Estimated by a model fitted to DFT

[surrogate r2SCAN+rVV10] film of orthorhombic GdAlO3(110) on rhombohedral Ga2O3(10-11): work of separation = 2.24 J/m²
[surrogate r2SCAN+rVV10] film of cubic BaSnO3(110) on B1 LiF(100): work of separation = 0.52 J/m²
[surrogate r2SCAN+rVV10] C2/m NbTe2(10-1) on I4/mmm Pt2Si(101): work of separation = 1 J/m²
[surrogate r2SCAN+rVV10] film of rhombohedral InSe(0001) on cubic PbF2(111): work of separation = 0.35 J/m²
[surrogate r2SCAN+rVV10] film of tetragonal Sr2TiO4(110) on orthorhombic BaCO3(001): work of separation = 0.68 J/m²
[surrogate r2SCAN+rVV10] film of zircon-type HfSiO4(110) on cubic KBr(100): work of separation = 0.37 J/m²
[surrogate r2SCAN+rVV10] Im-3m Na(110) on R-3m CuRhO2(01-12) (remark: this method failed a lab check: work of separation): work of separation = 1.35 J/m²
[surrogate r2SCAN+rVV10] film of rhombohedral KLaO2(0001) on ε-GaSe(0001): work of separation = 0.22 J/m²
[surrogate r2SCAN+rVV10] film of hcp Er(10-11) on delafossite PtCoO2(11-20): work of separation = 4.73 J/m²
[surrogate r2SCAN+rVV10] film of hexagonal Mg(10-10) on cubic GaSb(100) (remark: this method failed a lab check: work of separation): work of separation = 1.13 J/m²
[surrogate r2SCAN+rVV10] film of cubic LuMg(110) on hexagonal Mg(10-11): work of separation = 1.92 J/m²
[surrogate r2SCAN+rVV10] film of cubic V3Ge(110) on orthorhombic LaRh(010): work of separation = 2.8 J/m²
[surrogate r2SCAN+rVV10] film of chalcopyrite CaGeN2(101) on tetragonal ZnCN2(100): work of separation = 1.53 J/m²
[surrogate r2SCAN+rVV10] film of cubic V3Ge(110) on cubic PtAl(100): work of separation = 3.97 J/m²
[surrogate r2SCAN+rVV10] film of hexagonal Zr5Al3C(10-10) on tetragonal NbPd3(001): work of separation = 4.44 J/m²
[surrogate r2SCAN+rVV10] film of WC-type ZrTe(10-11) on monoclinic NbTe2(20-1): work of separation = 1.4 J/m²
[surrogate r2SCAN+rVV10] film of face-centered cubic Ni(100) on orthorhombic Ag3PS4(010) (remark: this method failed a lab check: work of separation): work of separation = 2.09 J/m²
[surrogate r2SCAN+rVV10] film of pyrite-type PdAs2(110) on cubic RbBr(110) (remark: this method failed a lab check: work of separation): work of separation = 0.35 J/m²
[surrogate r2SCAN+rVV10] film of hexagonal NbB2(11-20) on FeSi-type PdGa(100): work of separation = 2.7 J/m²
[surrogate r2SCAN+rVV10] film of tetragonal Ba3In2O6(001) on cubic La2Hf2O7(110): work of separation = 0.84 J/m²
[surrogate r2SCAN+rVV10] La(111) on CeO2(111) (fluorite structure) (remark: this method failed a lab check: a work of adhesion's change between two substrates): work of separation = 2.55 J/m²
[surrogate r2SCAN+rVV10] Fm-3m Cu(110) on P21/c SrNb2O6(010) (remark: this method failed a lab check: work of separation): work of separation = 1.08 J/m²
[surrogate r2SCAN+rVV10] film of NaCl-type LaBi(100) on tetragonal Ba2ZnN2(001) (remark: this method failed a lab check: work of separation): work of separation = 0.65 J/m²
[surrogate r2SCAN+rVV10] film of rhombohedral NaNO3(10-11) on hexagonal GaN(11-20): work of separation = 0.57 J/m²
[surrogate r2SCAN+rVV10] film of hexagonal TaSi2(0001) on tetragonal Cu2S(101) (remark: this method failed a lab check: work of separation): work of separation = 2 J/m²
[surrogate r2SCAN+rVV10] film of stannite-type Cu2CdSnTe4(101) on zircon-type ZrSiO4(100): work of separation = 0.43 J/m²
[surrogate r2SCAN+rVV10] film of cubic Ir(100) on tetragonal TiSb2(101): work of separation = 4.2 J/m²
[surrogate r2SCAN+rVV10] film of tetragonal Hf2Si(001) on L12 NbRh3(111): work of separation = 4.92 J/m²
[surrogate r2SCAN+rVV10] film of orthorhombic SrCaGe(001) on orthorhombic PbBr2(001): work of separation = 1.28 J/m²
[surrogate r2SCAN+rVV10] film of face-centered cubic Ni(100) on pyrochlore Bi2Ru2O7(111): work of separation = 2.58 J/m²
[surrogate r2SCAN+rVV10] film of palmierite-type Ba3P2O8(0001) on rhombohedral ZnSnF6(01-12): work of separation = 0.33 J/m²
[surrogate r2SCAN+rVV10] Pnma PdSi(101) on Fm-3m ScSb(100): work of separation = 1.63 J/m²